Surrogate-model predictions for possibly hypothetical materials (not calculations)

When single-layer PdS$_{2}$ in contact with ZrSiTe is calculated with ML-r2SCAN+rVV10 with HSE06 band edges (remark: this method failed a lab check), the n-type Schottky barrier is 0.9 eV.
We ran ML-r2SCAN+rVV10 with HSE06 band edges on single-layer BiOBr in contact with Ir(111) (remark: this method failed a lab check) and found that its n-type Schottky barrier is 0.0 eV.
We ran ML-r2SCAN+rVV10 with HSE06 band edges on single-layer SnS in contact with Y(0001) (remark: this method failed a lab check) and found that its n-type Schottky barrier is 0.9 eV.
When single-layer WSSe (Se side down) in contact with Pd(100) is calculated with ML-r2SCAN+rVV10 with HSE06 band edges (remark: this method failed a lab check), the n-type Schottky barrier is 1.2 eV.